Surrogate-model predictions

Cmcm NbB(010)/Pm$\bar{3}$m LaSn$_3$(110) interface; estimated r²SCAN+rVV10; work of separation (WoS): 3.04 J m-2